# Output of a DFT surrogate (not calculations)

Formula & Symmetry & System & Method & Remark & Result \\
\hline
amorphous Mg–Y–Si–O (15.6 at.% Mg, 14.8 at.% Y, 10.7 at.% Si and 59 at.% O) & - & - & ML-r2SCAN & a learned potential made the glass & formation energy -3.27 eV/atom \\
InAlF$_{6}$ & R$\bar{3}$, rhombohedral & - & ML-r2SCAN & - & predicted energy band gap 6.27 eV \\
TiOs/amorphous SiO$_{2}$ stack & - & - & ML-r2SCAN & a learned potential made the glass & work per unit area to separate the interface without relaxation 2.41 J/m^2 \\
LaMgZnAl & F$\bar{4}$3m, cubic & (331) slab & an ML model of the study of adsorption in HSE06 (starting from r²SCAN+rVV10's structures) & - & HSE06-calculated sulfur adsorption energy ΔE_S -2.67 eV \\
CsLa$_{2}$CuS$_{4}$ & Cm, monoclinic & T/K = 300 & ML-r²SCAN+rVV10 & - & k$_{L}$ (no isotope scattering) 1.73 W/m-K \\
amorphous Hf–La–P–O (23.6 at.% Hf, 7.9 at.% La, 2.7 at.% P and 65.8 at.% O) & - & - & ML-r²SCAN+rVV10 & a learned potential made the glass & volumetric mass density 8.04 g/cm3 \\
P21/m HfSe3(001) on Fm-3m Rb2O(110), fit 4 & - & - & ML-r²SCAN+rVV10 with HSE06 band edges & - & hole barrier from the film into the substrate -0.04 eV \\
Sr8Ru10Pt3Rh15 & P4/mmm & - & ML-r²SCAN+rVV10 & - & elastic shear modulus 55 GPa \\
Sr$_{2}$SnMoO$_{6}$ & P2$_{1}$/c, monoclinic & - & ML-r2SCAN & - & predicted energy band gap 0.34 eV \\
Dy(IO$_{3}$)$_{3}$ & P2$_{1}$/c, monoclinic & - & ML-r²SCAN and HSE06 & - & static dielectric constant 10.3 \\
Hf/F-terminated diamond(111) & - & - & ML-r²SCAN with HSE06 band edges & this method failed a lab check & Schottky barrier Φ$_{n}$ 0.72 eV \\
PbZr$_{0.5}$Ti$_{0.5}$O$_{3}$/Sr$_{0.5}$Pb$_{0.5}$Zr$_{0.25}$Ti$_{0.75}$O$_{3}$ interface, pseudomorphic on SrSnO$_{3}$(001) & - & - & an ML model of a dielectric-dependent hybrid + spin-orbit coupling & this method failed a lab check & electron barrier from the first layer into the second layer -0.52 eV \\